Values estimated by a neural network for known or invented materials (not calculations)

When Rh (001)/Na2O (111) (antifluorite type) is calculated with ML-r2SCAN+rVV10 with HSE06 band edges, the Schottky barrier height for electrons is 2.52 eV.
When GeSi4C5 (P6_3mc) is calculated with ML-r2SCAN+rVV10, the modulus of rigidity (G) is 197 GPa.